The ML-estimated static dielectric constant characteristic of Ba1.92Nd0.04Ce0.04MgGe1.7Se0.3O7 is 10.